# Machine-learning estimates (not simulated directly)

When the 1T'-MoTe2(001)/Cu6Sn5(100) interface is calculated with ML-r2SCAN+rVV10 (remark: this method failed a lab check), the work of separation is 0.69 J m-2. When the (010) surface of BaGa2V (Cmcm) is calculated with ML-DFT (r2SCAN), the γ_surf is 0.38 J m-2. When In0.125Ga0.875P/Al0.875Ga0.125Sb on GaSb(001) is calculated with ML-HSE06+SOC (remark: this method failed a lab check), the ΔEc (Al0.875Ga0.125Sb relative to In0.125Ga0.875P) is 1.02 eV. When melt-quenched amorphous Zn0.57Sn0.33W0.1O1.53 is calculated with ML-DFT (r2SCAN) (remark: a learned potential made the glass), the static relative permittivity is 15.1.